1. Ac3Al5SnO14 (space group P321): ML-r²SCAN effective mass of electrons along the crystallographic c axis 0.45 m_0